Estimated by a model fitted to DFT

Compound & Space group & System & Functional & Remark & Result \\
\hline
zinc-blende InP & - & F_P-Mg_In complex & ML-predicted HSE06 & shallow levels aren't counted & ε(+1/0) referenced to the valence band edge 1.23 eV \\
diamond cubic Si & - & Fe atom at an interstitial site paired with a Si_i interstitial & ML-estimated HSE06 & shallow levels aren't counted & E(0/-1) − E_VBM 1.1 eV \\
Hf0.5Zr0.5O2 in hafnia's polar orthorhombic form, with Hf and Zr in alternate (001) planes & - & 1NN complex of Li substituting for Zr with the Li_Zr substitutional defect & estimated HSE06 & shallow levels aren't counted & ε(0/-1) − E_V 1.12 eV \\
c-BN & - & single Li interstitial and Ag at a site normally held by B side by side & ML-HSE06 & shallow levels aren't counted & position of the +1/0 level above the VBM 0.75 eV \\
rutile SnO2 & - & In at a Sn site next to Na on the Sn site & ML-estimated HSE06 & shallow levels aren't counted & 0/-1 charge-state transition energy above the VBM 1.01 eV \\
2H-MoS2 & P63/mmc & first-neighbour pair formed by Se at a site normally held by S and Si substituting for S & ML-predicted HSE06 & shallow levels aren't counted & -1/-2 charge-state transition energy above the VBM 1.29 eV \\
α-Al2O3 & - & nearest-neighbor pair of Sr substituting for Al and Mo at an Al site & ML-predicted HSE06 & shallow levels aren't counted & +2/+1 level, VBM-referenced 2.13 eV \\
A-La2O3 & - & 1NN complex of Ta on the La sublattice with one C atom in place of a host La atom & estimated HSE06 & shallow levels aren't counted & transition level above valence band (-3/-4) 4.61 eV \\
monoclinic HfO2 & P21/c & Zr at a site normally held by Hf paired with Fe occupying one Hf site at nearest-neighbour distance & surrogate HSE06 & shallow levels aren't counted & thermodynamic 0/-1 level above the valence band 1.14 eV \\
4H-SiC & P63mc & Pd atom occupying a Si site beside substitutional As on the Si sublattice & ML-HSE06 & shallow levels aren't counted & transition level above valence band (+1/0) 0.74 eV \\
zinc-blende GaSb & - & Re_Ga-S_Sb complex & estimated HSE06 & shallow levels aren't counted & transition level above valence band (+1/0) 0.44 eV \\
β-Si3N4 & - & substitutional Sn on the Si sublattice paired with a N vacancy & ML-estimated HSE06 & shallow levels aren't counted & thermodynamic charge transition level (+1/0) from the valence band 2.56 eV \\
tetragonal SrTiO3 & - & substitutional Ga on the Sr sublattice paired with a Ni atom at an interstitial site & estimated HSE06 & shallow levels aren't counted & +2/+1 ionization level above the VBM 2.84 eV \\
β-Ga2O3 & - & nearest-neighbor pair of a tungsten atom occupying a gallium site and a Sc_Ga substitution & estimated HSE06 & shallow levels aren't counted & transition level above valence band (+1/0) 3.53 eV \\
α-quartz SiO2 & - & complex of Be replacing a Si atom and a Fe interstitial & ML-predicted HSE06 & shallow levels aren't counted & (-1/-2) level measured from the valence band maximum 7.23 eV \\
Cu2O & Pn-3m & single In atom replacing Cu and a single Na atom replacing Cu side by side & ML-predicted HSE06 & shallow levels aren't counted & ε(+1/0) referenced to the valence band edge 1.24 eV \\
hafnon, HfSiO4 & - & Mo substituting for Hf next to substitutional Ti on the Hf sublattice & ML-estimated HSE06 & shallow levels aren't counted & thermodynamic -3/-4 level above the valence band 6.96 eV \\
wurtzite AlN & - & complex of vanadium at an interstitial site and a Mn dopant on an Al site & surrogate HSE & shallow levels aren't counted & transition level above valence band (+2/+1) 1.9 eV \\
zinc-blende BAs & - & Se at a site normally held by As paired with Y substituting for B at nearest-neighbour distance & estimated HSE06 & shallow levels aren't counted & thermodynamic charge transition level (+1/-1) from the valence band 1.71 eV \\
wurtzite GaN & - & Mo on Ga's site next to interstitial Mn & ML-HSE06 & shallow levels aren't counted & transition level above valence band (+3/+2) 0.82 eV \\
wurtzite BeO & - & F_O substitution next to a La_Be substitution & ML-predicted HSE06 & shallow levels aren't counted & (+2/0) level measured from the valence band maximum 6 eV \\
rutile GeO2 & - & nearest-neighbor pair of a Ta_Ge substitution and a N_O substitution & estimated HSE06 & shallow levels aren't counted & +6/+1 charge-state transition energy above the VBM 0.15 eV \\
monoclinic ZrO2 & P21/c & Si on Zr's site next to interstitial vanadium (V, which isn't a vacancy) & surrogate HSE & shallow levels aren't counted & (0/+1) defect level above the top of the valence band 3.99 eV \\
zinc-blende SiGe & F-43m & Be on Si's site next to interstitial vanadium (V, which isn't a vacancy), an ordered alloy & ML-estimated HSE & shallow levels aren't counted & transition level ε(1+/0) measured from the VBM 0.03 eV \\